Estimates, from a fitted model

For each compound: ML-estimated electronic dielectric constant; ML-estimated static dielectric constant
Cs$_{3}$N: 5.7, 11
Cs$_{1.86}$Na$_{1.14}$Sb: 6.6, 13
KMo$_{2}$O$_{5}$: 5.6, 11
BeZnO$_{2}$: 3.25, 8
V2SnO6: 6.2, 37
BaNd$_{2}$Ge$_{3}$O$_{10}$: 3.40, 12
CsTcO$_{4}$: 2.92, 5.6
Sn(WO4)2: 3.25, 9
RbNiH3: 4.18, 9
I$_{7}$SmSr$_{2}$: 4.02, 8
SrMg$_{3}$Ge$_{2}$: 15.4, 24